Machine-learning estimates, not calculations

Compound, Functional, Remark, Result
In(101) on OsO2(101) (rutile structure), surrogate r2SCAN+rVV10, "this method has passed no lab check, and failed one on pairs that react", interface separation energy 1.44 J/m^2
I41md NbP(101) on Cmce CoGe2(110), surrogate r2SCAN+rVV10, -, work of separation per unit area 3.15 J/m^2
film of ScNi2(111) on SrTl(111), surrogate r2SCAN+rVV10, -, work of separation per unit area 2.13 J/m^2
I4/mcm Hf2Ge(101) on P-3m1 Er2O2Se(0001), surrogate r2SCAN+rVV10, this method failed a lab check: work of separation, work of separation per unit area 1.81 J/m^2
film of CoSi(111) on NbSe2(0001), surrogate r2SCAN+rVV10, -, work of separation per unit area 2.33 J/m^2
film of LiPb(11-20) on NbO(100), surrogate r2SCAN+rVV10, -, work of separation per unit area 2.02 J/m^2
film of CoPt(001) on HgF2(111), surrogate r2SCAN+rVV10, this method failed a lab check: work of separation, work of separation per unit area 2.46 J/m^2
Pn-3m SiC2N4(111) on Pnnm InS(010), surrogate r2SCAN+rVV10, -, work of separation per unit area 0.92 J/m^2
film of Y2C(10-14) on SrCO3(101), surrogate r2SCAN+rVV10, this method failed a lab check: work of separation, work of separation per unit area 0.87 J/m^2
film of ZrSe3(101) on Cu3VSe4(100), surrogate r2SCAN+rVV10, -, work of separation per unit area 0.58 J/m^2
film of BeSe(110) on Ca2Ta2O7(110), surrogate r2SCAN+rVV10, -, work of separation per unit area 0.99 J/m^2
film of ScSe(100) on PtSb(10-10), surrogate r2SCAN+rVV10, -, work of separation per unit area 1.13 J/m^2
film of Ru5Si3(010) on LaSF(101), surrogate r2SCAN+rVV10, this method failed a lab check: work of separation, work of separation per unit area 1.56 J/m^2
Fm-3m La(111) on Pm-3m CoGa(110), surrogate r2SCAN+rVV10, -, work of separation per unit area 2.77 J/m^2
Pm-3m CuAu3(100) on Fm-3m LiI(100), surrogate r2SCAN+rVV10, this method failed a lab check: work of separation, work of separation per unit area 0.62 J/m^2
film of SmSI(0001) on NdOCl(001), surrogate r2SCAN+rVV10, -, work of separation per unit area 0.22 J/m^2